Ca2SeO(110) slab (No. 123), from the bulk band edges by ML-HSE06 -> ionization potential 4.75 eV
Na5Cr3F14 (No. 14) by ML-r²SCAN+U -> ΔE_f -3.09 eV/atom
Zr5B3 (No. 140), B–Zr antisite pair, charge: 0 by ML-r2SCAN -> energy cost of swapping two nearby atoms 5.00 eV
KNa2TbF6 (P21/c) by ML-r2SCAN -> high-frequency dielectric constant 1.94
Sn3Ge2B4Os3Pt2 (No. 55) by ML-r2SCAN -> plasma frequency ω_p 2.71 eV
scheelite-type SrZnF4, Na(Sr) by ML-DD-RSH-CAM (remark: further charges may be stable) -> (1-/0) acceptor level above the valence band 3.49 eV
NiZn4As5 (C2/m) by ML-r2SCAN -> ρ(300 K) 59 μΩ-cm
LaSc3O6 (Pc) by ML-r2SCAN -> effective mass of holes 3.3 m0
InGaAs2 (110)/V3Sn interface by ML-r2SCAN -> interfacial energy γ 0.66 J/m^2
a-LaZrOxNy (La:Zr = 62:38, O:N = 89:11) by ML-r²SCAN+rVV10 (remark: a learned potential made the glass) -> mass density 5.94 g/cm³
Zn0.25Cd0.75Se/Zn0.3125Cd0.625Mg0.0625S0.6875Se0.3125 on GaSb(001) by ML-HSE06 + SOC (remark: this method failed a lab check) -> CBM of Zn0.3125Cd0.625Mg0.0625S0.6875Se0.3125 relative to Zn0.25Cd0.75Se 0.19 eV
GeS2 (No. 14), P(S) by ML-HSE06 (remark: further charges may be stable) -> (0/1+) donor level above the valence band 1.23 eV
ZrPd3 (P63/mmc), Pd migration by the interstitial mechanism, path: the easiest by ML-r²SCAN on a learned potential's paths -> activation barrier for hopping 0.45 eV
SnTe2O5 (Cc) by ML-r²SCAN+rVV10 -> ΔE_f -1.19 eV/atom
Ba2SrGa10PdSe20 (C2/m) by ML-r2SCAN -> effective mass of holes 1.75 m0
HfZr2Zn (No. 123) by ML-r2SCAN -> plasma frequency ω_p 3.76 eV
a-Hf0.58Ta0.16Nb0.16Al0.1O2.11 by ML-r²SCAN with HSE06's shift (remark: a learned potential made the glass; this method failed a lab check) -> predicted Tauc gap 4.47 eV
ordered Cd0.5Mg0.5In2O4 (No. 160) by ML-r2SCAN -> conduction-band effective mass 0.218 m0
Ba6Zr3Ta3Mo3PtAu2 (No. 2) by ML-HSE06 -> predicted band gap E_g 0.00 eV
FeRh5S8 (No. 216) by ML-r2SCAN -> ΔE_f -0.57 eV/atom
CsCaCl3(111) slab (No. 62) by ML-r²SCAN+rVV10 -> γ_surf 0.39 J/m^2
a-Hf0.49Al0.3Zr0.21O1.85 by ML-r²SCAN+rVV10 (remark: a learned potential made the glass) -> mass density 7.11 g/cm³
Hf-terminated orthorhombic perovskite-type SrHfO3 (101) covered by AgMg (110) by ML-r²SCAN+rVV10 with HSE06 band edges -> electron barrier height 1.94 eV
AuAl2 (111)/SnSe2 monolayer junction by ML-r²SCAN+rVV10 -> unrelaxed W_sep 2.40 J/m^2